Surrogate-model predictions

| formula | case | functional | remark | transition level above valence band (+1/0) [eV] |
|---|---|---|---|---|
| silicon | interstitial Ni atom adjacent to Pd at a site normally held by Si | ML-HSE06 | shallow levels aren't counted | 0.27 |